Values estimated by a neural network

Formula  Symmetry  Case  Theory  Remark  Result
Pm-3m PdCu3(110) on Immm RbO(011)  -  -  ML-r2SCAN+rVV10 with HSE06 band edges  this method failed a lab check  electron barrier 2.38 eV
C4H8N10O4 (11-2) surface  P2_1/c  -  ML-RPBE  -  adsorption energy of O by RPBE 2.39 eV
Zr3Ti2Au3  P-31m  -  ML-r2SCAN  -  shear modulus 47.9 GPa
Cr(110) on SiC(110) (zinc blende structure)  -  -  ML-r2SCAN+rVV10 with HSE06 band edges  -  electron barrier 0.51 eV
VPt3/AlGaN2(10-10) Schottky junction  -  -  ML-r2SCAN  -  interface energy 1.64 J/m²
Ce3MnGaS7  P6_3  -  ML-r2SCAN  -  electronic permittivity by r2SCAN 6.66
Y2In/GaN(0001) Schottky junction  -  -  ML-r2SCAN  -  interface energy -0.30 J/m²
LiCu3HfS4  P-43m  S on Li's site  ML-r2SCAN+rVV10 with HSE06 band edges  further charges may be stable  transition level above valence band (0/-1) 1.03 eV
a-(HfO2)0.718(B2O3)0.16(Li2O)0.122  -  -  ML-r2SCAN+rVV10  a learned potential made the glass  density 7.05 g/cm³
Zr  P6_3/mmc  dilute-limit Al incorporation  ML-r2SCAN  -  heat of solution from its element -0.83 eV
SrSnO3/KTa0.25Nb0.75O3 interface, coherently strained to (001)-oriented LaAl0.25Sc0.75O3  -  -  an ML model of a dielectric-dependent hybrid with spin–orbit coupling  this method failed a lab check  hole barrier from the first layer into the second -0.64 eV
BS  R-3m  fluorine at the sulfur position (F_S)  ML-r2SCAN+rVV10 with HSE06 band edges  further charges may be stable  transition level above valence band (+1/0) 0.98 eV